Estimates from a network trained on simulations for possibly hypothetical materials (not calculations):

ML-r2SCAN+rVV10 predicts that Ba3Al5In6Sb10P (P-1, triclinic) has a predicted least direct gap of 0.69 eV.
ML-HSE06 gives RbHf2V3O12 (R-3c, rhombohedral) a predicted least direct gap of 4.69 eV.